Calculated results with some random noise added

GeO2 (P42/mnm), migration of interstitial platinum, rutile, charge +2 by approximate HSE06 -> activation energy for migration (along [0 0 1]) 1.39 eV